Properties predicted by machine learning for known or invented materials

We ran ML-r²SCAN on O4 Te1 Zn1 [P21/m, monoclinic] and found that its conduction-band effective mass is 0.32 m₀.
When the (011) surface plane of O4 Tb1 V1 [P21/c, monoclinic] is calculated with ML-r²SCAN (remark: 4f levels left out), the VBM depth below vacuum is 7.71 eV.
When a substitutional aluminum impurity at the lithium site in ordered K0.5Li0.5Te [Pnma, orthorhombic] (optimal growth conditions for forming the defect) is calculated with ML-r2SCAN+rVV10 with HSE06 band edges (remark: further charges may be stable), the defect formation energy with EF halfway between the VBM and CBM is 1.45 eV.
When the Ru(Au) alloy at 400 K is calculated with ML-r²SCAN, the ΔG_seg at grain boundaries is -0.73 eV.
When antisite zinc on the scandium sublattice in S4 Sc2 Zn1 [Pnma, orthorhombic] (optimal growth conditions for forming the defect) is calculated with ML-r2SCAN with HSE06 band edges (remark: further charges may be stable), the defect formation energy with EF halfway between the VBM and CBM is 0.69 eV.
We ran an ML model of the study of adsorption in HSE06 (starting from r2SCAN's structures) on the (11-21) surface plane of Ni1 Si1 W1 [P-62m, hexagonal] and found that its hydrogen adsorption energy calculated with the HSE06 hybrid functional is -1.06 eV.
When monoclinic NbAs2 (20-1)/cubic La2Hf2O7 (110) is calculated with ML-r2SCAN+rVV10 with HSE06 band edges (remark: this method failed a lab check), the Schottky barrier to the conduction band is 2.65 eV.
We ran ML-r2SCAN+rVV10 on a-B–H (80 at.% B and 20 at.% H, 2.005 g/cm3) (remark: a learned potential made the glass) and found that its formation energy relative to the pure elements is 0.15 eV per atom.
When Li4 O6 Th1 Zr1 [C2/c, monoclinic] (temperature: 300) is calculated with ML-r²SCAN, the isotope-pure κph at T = 300 K, averaged over directions (BTE, r2SCAN) is 2.10 W/(m K).
When In1 Pt5 Zn4 [P4/mmm, tetragonal] is calculated with ML-r²SCAN, the compression modulus is 189 GPa.
We ran ML-r2SCAN+rVV10 on the Ga2TeS bilayer (remark: this method failed a lab check) and found that its W_sep is 0.240 J/m2.
When Cl on O's site in PbO [Pbcm] is calculated with ML-r2SCAN+rVV10 with HSE06 band edges (remark: further charges may be stable), the (0/-) CTL above the VBM is 2.94 eV.